Approximate values: calculated results with some random noise added.

[approximate HSE06] The transition level above valence band (+1/0) for a substitutional silicon atom paired with a vacancy in diamond (C) is about -0.28 eV.
Here the transition level above valence band (0/-2) for nitrogen replacing oxygen paired with the fluorine interstitial in monoclinic HfO2 (P21/c) (remark: N_O–F_i(0) can rearrange into a lower defect; N_O–F_i can rearrange into a lower defect) is given by approximate r2SCAN as about 1.7 eV.
At the approximate r2SCAN level, the transition level above valence band (+1/-1) for carbon replacing nitrogen paired with fluorine replacing nitrogen in α-GaN is about 2.38 eV.
The transition level above valence band (0/-2) that approximate HSE06 assigns to gallium replacing zirconium paired with gallium replacing zirconium in monoclinic O2Zr is 1.63 eV.
Result for C on N's site next to a vacancy of N in wurtzite GaN (P63mc), approximate r2SCAN level, transition level above valence band (+2/0): 0.12 eV.
Applied to gallium replacing silicon paired with phosphorus replacing carbon in 4H-CSi (remark: at or just beyond a band edge in HSE06), approximate HSE06 gives the transition level above valence band (+1/0) as about -0.57 eV.
Based on approximate r2SCAN, the transition level above valence band (-3/-5) for hafnium replacing silicon paired with phosphorus replacing silicon in β-N4Si3 (P63/m) (remark: some electrons of Hf_Si–P_Si(-5) may be the host's own; Hf_Si–P_Si(-5) may not be converged) is estimated at 4.7 eV.
The entry for carbon replacing sulfur paired with oxygen replacing sulfur in 2H-MoS2 (remark: C_S–O_S(0) has its parts in two layers; C_S–O_S(-1) has its parts in two layers) records the approximate r2SCAN transition level above valence band (0/-1) as about 0.87 eV.
The value we adopt for the approximate r2SCAN transition level above valence band (+1/-1) of arsenic on the gallium site paired with the hydrogen interstitial in zinc-blende AsGa (F-43m) is about 0.66 eV.
For the transition level above valence band (0/-2) of a vacancy of In next to a vacancy of P in zinc-blende InP (F-43m), approximate r2SCAN yields about 0.5 eV.
The short answer is that the approximate PBE0 transition level above valence band (-1/-2) for magnesium replacing aluminum paired with zinc replacing aluminum in 2H-AlN is about 2.21 eV.
Approximate r2SCAN transition level above valence band (+1/0) for Al on Si's site next to Te on Si's site in diamond cubic Si (Fd-3m): 0.76 eV.
With approximate PBE0, the transition level above valence band (+1/0) for nitrogen on the oxygen site paired with oxygen on the nitrogen site in sinoite (N2OSi2) is about 1.32 eV.
